Machine-learning estimates, not calculations

| formula | functional | remark | work per unit area to separate the interface into two free surfaces [J m⁻²] |
|---|---|---|---|
| R-3m Sr2NI(10-11) on P-3m1 HfS2(0001) | surrogate r2SCAN+rVV10 | - | 0.26 |
| Hf$_{2}$Ge(101) (I4/mcm)/SrCO$_{3}$(101) (Pnma) | surrogate r2SCAN+rVV10 | this method failed a lab check: work of separation | 1.04 |